Approximate values from a learned model for possibly hypothetical materials (not simulated directly)

| compound | symmetry | system | method | specific surface energy [J/m²] |
|---|---|---|---|---|
| Sc | Fm-3m | (311) surface | ML-r2SCAN+rVV10 | 1.46 |
| Zr2GeN(10-10) surface | P63/mmc | - | ML-r2SCAN | 1.42 |
| TlGaO2 | I-42d | (110) surface | ML-r2SCAN | 0.69 |
| rock-salt copper(II) oxide(111) surface | - | - | ML-r2SCAN | 1.06 |
| Gd3TlGa2S3Br6(102) surface | P21/m | - | ML-r2SCAN+rVV10 | 0.30 |
| barium tetrafluorobromate(100) surface | I-4 | - | ML-r2SCAN | 0.17 |
| thallium(I) orthovanadate(101) surface | Imm2 | - | ML-r2SCAN | 0.22 |
| TiNbN2(110) surface | C2/m | - | ML-r2SCAN | 2.04 |
| Na4AlY(211) surface | I422 | - | ML-r2SCAN | 0.35 |
| Zr5Si2Bi2(001) surface | Cmce | - | ML-r2SCAN | 1.22 |
| CdSbAs(211) surface | I212121 | - | ML-r2SCAN+rVV10 | 0.58 |
| Lu2CaSe4(100) surface | Fd-3m | - | ML-r2SCAN+rVV10 | 0.69 |
| Sr4AsPCl2(110) surface | P2/m | - | ML-r2SCAN+rVV10 | 0.63 |
| SnAu(001) surface | P4/nmm | - | ML-r2SCAN | 0.48 |
| Sc3HfOs8(11-20) surface | P3m1 | - | ML-r2SCAN | 2.68 |
| Ti4FeCo | F-43m | (100) surface | ML-r2SCAN | 2.20 |
| Ru4Ni4PtAl | P4/nmm | (102) surface | ML-r2SCAN | 2.40 |
| Y2In(11-21) surface | P-62m | - | ML-r2SCAN | 1.03 |
| Hf2USc2 | P4/mbm | (211) surface | ML-r2SCAN | 1.56 |
| ScPt2Si(011) surface | Pnma | - | ML-PBEsol | 1.79 |
| Zr6Co5(001) surface | Ibam | - | ML-PBEsol | 1.95 |
| MgCu5Ga7(010) surface | Imm2 | - | ML-r2SCAN | 0.85 |
| Hf3Pd3Al2(0001) surface | P63/mcm | - | ML-r2SCAN | 1.88 |
| zirconium mononitride(10-17) surface | R-3m | - | ML-r2SCAN | 2.02 |